A machine-learned model estimated all of the following values to approximate the stated functional; they are not calculations or measurements. Some random noise has been added.

We consider substitutional copper next to substitutional palladium in Ge, for which the ML-hybrid DFT (HSE06) binding energy (positive if they attract) (between neutral defects) is about 0.5 eV.
System: Bi on Si's site next to S on O's site in HfSiO4 (I41/amd); functional: ML-hybrid DFT (HSE06); E_b for neutral pair from neutral constituents (isolated defects minus complex): 0.36 eV.
For Na(i)–Zr(i) in diamond cubic Si (Fd-3m), the complex binding energy (neutral defects, energy released on pairing) expected from ML-hybrid DFT (HSE06) is 0.94 eV.
ML-r2SCAN+rVV10 relaxed adhesion energy (work per area to split the interface, minimized over which surface keeps the impurity) for the interface between Mo (110) and berlinite-structured AlPO$_4$ (10$\bar{1}$2) containing boron at a coverage of 3/4 ML (remark: this method failed a lab check: a work of adhesion's change between two substrates): 1.03 J/m^2.
Density functional theory with ML-DFT (r2SCAN) puts the segregation energy per atom (most stable interface position minus a position inside the semiconductor) for nitrogen on a host lattice site located at the Si (110)/Sn (white tin) boundary (remark: an idealized interface) at -2.3 eV.
If ML-hybrid DFT (HSE06) is used for Ca on B's site next to interstitial Ti in cubic BAs (F-43m), the resulting binding energy Eb for neutral defects (isolated defects minus complex) is 2.5 eV.
Result for the nickel interstitial at the Si (001) face beneath a layer of PdAs$_2$ (relaxed from COD 9012346) (remark: an idealized interface), ML-DFT (r2SCAN) level, interface segregation energy: -1.5 eV.
ML-hybrid DFT (HSE06) predicts the binding energy (neutral pair relative to its separate neutral parts, positive if bound) for a complex of an adsorbed silver atom and a single carbon adatom at nearest-neighbour separation in monolayer WS$_2$ to be about 0.6 eV.
Within ML-DFT (r2SCAN), the relaxed film-substrate work of separation for a film of Ag (111) on Al$_2$O$_3$ (0001) (corundum type) with carbon at a coverage of 0.58 ML at the interface (remark: not checked against measurements) comes to 0.7 J/m^2.
When the (C$_\text{i}$ + Co$_\text{i}$) complex in ZB indium(III) phosphide is treated with ML-hybrid DFT (HSE06), the association energy for neutral pair from neutral constituents (positive if bound) is about 2.3 eV.
Entry for a film of Ir (111) on ZrO$_2$ (101) (tetragonal zirconia type) with 2.2e14 atoms/cm² of hydrogen at the interface (remark: not checked against measurements): ML-DFT (r2SCAN) relaxed work of separation = 0.9 J/m^2.
Evaluating the relaxed interfacial work of separation for the interface between Ir (001) and ZrO$_2$ ($\bar{1}$11) (baddeleyite type) containing 4.5e14 atoms/cm² of aluminum (remark: not checked against measurements) with ML-DFT (r2SCAN) gives 1.37 J/m^2.
Result for the Sn/Si (110) interface with the copper interstitial (remark: an idealized interface), ML-DFT (r2SCAN) level, energy of segregation (dopant at the optimal interface site minus dopant in the semiconductor): about -1.39 eV.
Next is substitutional zirconium on the silicon site adjacent to substitutional hafnium on the germanium site in zinc blende Si₀.₅Ge₀.₅ (F-43m, #216, long-range-ordered alloy), where ML-hybrid DFT (HSE06) puts the binding energy for neutral pair from neutral constituents (positive = bound) at 2.5 eV.
System: a cluster of one As and one Ga substituted next to a vacancy in diamond cubic Si (Fd-3m); functional: ML-hybrid DFT (HSE06); total binding energy (fully separated minus clustered, neutral charge states throughout): 3.0 eV.
This section concerns interstitial molybdenum where amorphous Sc$_{0.6}$La$_{0.4}$O$_{1.5}$ meets Si (001) (remark: an idealized interface; a learned potential made the glass), whose segregation energy per dopant atom in ML-DFT (r2SCAN) is about -0.08 eV.
Turning to the fluorine-copper pair (F(Si)–Cu(i)) in zinc-blende SiGe (ordered alloy phase), the ML-hybrid DFT (HSE06) pairing energy (neutral pair from neutral constituents, positive if bound) amounts to 2.0 eV.
For reference, the ML-hybrid DFT (HSE06) pair binding energy (neutral defects, positive means attraction) for a vacancy of Si next to interstitial vanadium in zinc-blende SiGe (F-43m, an ordered alloy) is about 3.0 eV.
